At the ML-DFT (r2SCAN) level, NaYTe4O10 (P42/nbc) (remark: without LO-TO splitting) shows an ω_max(Γ) of 815 1/cm. At the ML-r2SCAN+rVV10 level, TaNb2O3F9 (No. 11) (remark: without LO-TO splitting) shows an ω_max(Γ) of 1028 1/cm. At the ML-r2SCAN+rVV10 level, NiTe3 (No. 62) (remark: without LO-TO splitting) shows an ω_max(Γ) of 208 1/cm. At the ML-DFT (r2SCAN) level, BiAlWO6 (No. 143) (remark: without LO-TO splitting) shows an ω_max(Γ) of 856 1/cm. At the ML-r2SCAN+rVV10 level, Ba3LaCuAs4 (No. 7) (remark: without LO-TO splitting) shows an ω_max(Γ) of 217 1/cm. At the ML-DFT (r2SCAN) level, Ho3NTe3 (No. 14) (remark: without LO-TO splitting) shows an ω_max(Γ) of 581 1/cm. At the ML-r2SCAN+rVV10 level, ordered W0.25Mo0.75Se2 (No. 187) (remark: without LO-TO splitting) shows an ω_max(Γ) of 370 1/cm. At the ML-DFT (r2SCAN) level, TiFe2Cu3Ni (No. 164) (remark: without LO-TO splitting) shows an ω_max(Γ) of 306 1/cm. At the ML-r2SCAN+U level, SrInMoF6 (P-31c) (remark: without LO-TO splitting) shows an ω_max(Γ) of 484 1/cm. According to ML-DFT (r2SCAN), Ti2Th3S10 (No. 35) (remark: without LO-TO splitting) has an ω_max(Γ) of 393 1/cm. According to ML-DFT (r2SCAN), Y3Ga4Si2 (No. 12) (remark: without LO-TO splitting) has an ω_max(Γ) of 395 1/cm. At the ML-r2SCAN+U level, MgCr2O4 (Pnma) (remark: without LO-TO splitting) shows an ω_max(Γ) of 747 1/cm. At the ML-DFT (r2SCAN) level, LiHoIn4Se2S6 (No. 1) (remark: without LO-TO splitting) shows an ω_max(Γ) of 374 1/cm. According to ML-DFT (r2SCAN), Ba5Ta2O9Cl2 (No. 194) (remark: without LO-TO splitting) has an ω_max(Γ) of 836 1/cm. At the ML-DFT (r2SCAN) level, Mg2OSe (No. 59) (remark: without LO-TO splitting) shows an ω_max(Γ) of 557 1/cm. According to ML-DFT (r2SCAN), TiNiGe2PbO7 (No. 115) (remark: without LO-TO splitting) has an ω_max(Γ) of 824 1/cm. At the ML-DFT (r2SCAN) level, BeAl2HfN4 (Pc) (remark: without LO-TO splitting) shows an ω_max(Γ) of 817 1/cm. According to ML-hybrid DFT (HSE06), C12H6N2O2S2 (No. 123) (remark: without LO-TO splitting) has an ω_max(Γ) of 3297 1/cm. According to ML-DFT (r2SCAN), Zr23O4N28 (No. 12) (remark: without LO-TO splitting) has an ω_max(Γ) of 767 1/cm. According to ML-r2SCAN+U, NaAc2WO6 (R-3) (remark: without LO-TO splitting) has an ω_max(Γ) of 738 1/cm. According to ML-DFT (r2SCAN), PuCuTe2Mo6As8 (No. 139) (remark: without LO-TO splitting) has an ω_max(Γ) of 301 1/cm. At the ML-r2SCAN+rVV10 level, Na(H3PO4)(HSO4) (No. 4) (remark: without LO-TO splitting) shows an ω_max(Γ) of 3264 1/cm. At the ML-DFT (r2SCAN) level, Ti2CoGa2 (No. 141) (remark: without LO-TO splitting) shows an ω_max(Γ) of 323 1/cm. At the ML-hybrid DFT (HSE06) level, SrCu4O3 (I-4) (remark: without LO-TO splitting) shows an ω_max(Γ) of 631 1/cm. According to ML-DFT (r2SCAN), Ti2CSi (No. 11) (remark: without LO-TO splitting) has an ω_max(Γ) of 669 1/cm. According to ML-DFT (r2SCAN), Sc15Ga3Ge2Rh16 (No. 62) (remark: without LO-TO splitting) has an ω_max(Γ) of 300 1/cm. At the ML-r2SCAN+rVV10 level, Zr2Te3Se4S3 (No. 12) (remark: without LO-TO splitting) shows an ω_max(Γ) of 353 1/cm. At the ML-r2SCAN+U level, Rb2KMnF6 (No. 139) (remark: without LO-TO splitting) shows an ω_max(Γ) of 575 1/cm. According to ML-r2SCAN+rVV10, gallium telluride (No. 160) (remark: without LO-TO splitting) has an ω_max(Γ) of 281 1/cm. At the ML-r2SCAN+rVV10 level, Ba5Sr5As6P2 (No. 8) (remark: without LO-TO splitting) shows an ω_max(Γ) of 306 1/cm. According to ML-HSEsol, In3Al2P5 (C2) (remark: without LO-TO splitting) has an ω_max(Γ) of 431 1/cm. According to ML-HSEsol, Mn2GaAlSi2 (No. 5) (remark: without LO-TO splitting) has an ω_max(Γ) of 467 1/cm.